A fitted model's guesses for possibly hypothetical materials (not simulated directly).

Calculations on Br11 Cs1 Hg5 (0 1 0) in C2/m (from the bulk band edges) with ML-r²SCAN+rVV10 yield an ionization potential (IP) of 6.9 eV.